amorphous Si0.62Sc0.38O1.68N0.09 by ML-r2SCAN+rVV10 (remark: a learned potential made the glass) => ρ 2.86 g/cm^3
amorphous Si44Se29Ba27 by ML-r2SCAN+rVV10 (remark: a learned potential made the glass) => ρ 4.22 g/cm^3
amorphous P2O5-Ta2O5 (47 mol% Ta2O5, balance P2O5) by ML-r2SCAN+rVV10 (remark: a learned potential made the glass) => ρ 4.88 g/cm^3
amorphous Sb41Ga17Te42 by ML-r2SCAN+rVV10 (remark: a learned potential made the glass) => ρ 5.77 g/cm^3
Ti43Al39Co12Mo6 glass by ML-r²SCAN (remark: a learned potential made the glass) => ρ 4.71 g/cm^3
amorphous WO3-In2O3-Ga2O3-SnO2 (molar ratio 63.3:18.4:8.2:10.1) by ML-r2SCAN+rVV10 (remark: a learned potential made the glass) => ρ 6.10 g/cm^3
amorphous HfO2-Nb2O5 (molar ratio 79.5:20.5) by ML-r2SCAN+rVV10 (remark: a learned potential made the glass) => ρ 7.60 g/cm^3
amorphous Se56Si26Ge18 by ML-r2SCAN+rVV10 (remark: a learned potential made the glass) => ρ 3.76 g/cm^3
amorphous Ta2O5-Y2O3 (molar ratio 57:43) by ML-r2SCAN+rVV10 (remark: a learned potential made the glass) => ρ 7.05 g/cm^3
amorphous Zr96Hf4 oxide by ML-r2SCAN+rVV10 (remark: a learned potential made the glass) => ρ 5.69 g/cm^3
amorphous In2O3-PbO-SnO2 (molar ratio 41.8:32.6:25.5) by ML-r2SCAN+rVV10 (remark: a learned potential made the glass) => ρ 7.12 g/cm^3
amorphous Ga23Se53Te24 by ML-r2SCAN+rVV10 (remark: a learned potential made the glass) => ρ 4.92 g/cm^3
amorphous ZrO2-HfO2-Y2O3-SiO2 (molar ratio 55.6:27.8:7:9.6) by ML-r2SCAN+rVV10 (remark: a learned potential made the glass) => ρ 6.26 g/cm^3
amorphous ZnO-Ta2O5-HfO2-MgO (molar ratio 41.4:18.3:23.7:16.6) by ML-r2SCAN+rVV10 (remark: a learned potential made the glass) => ρ 7.30 g/cm^3
amorphous N78Hf11Y7Mg4 oxide by ML-r2SCAN+rVV10 (remark: a learned potential made the glass) => ρ 4.01 g/cm^3
amorphous HfO2-Al2O3-ZrO2 (molar ratio 55.6:18.3:26) by ML-r2SCAN+rVV10 (remark: a learned potential made the glass) => ρ 7.00 g/cm^3